Estimated by a model fitted to DFT

estimated HSE06 hybrid DFT run on monoclinic HfO2 (P21/c), Ag on Hf's site next to Ta on Hf's site (remark: shallow levels aren't counted) finished: (0/1-) acceptor level above the valence band = 1.5 eV
surrogate HSE06 hybrid DFT run on 4H-SiC (P63mc), Sc on Si's site next to interstitial O (remark: shallow levels aren't counted) finished: (1+/0) donor level above the valence band = 0.54 eV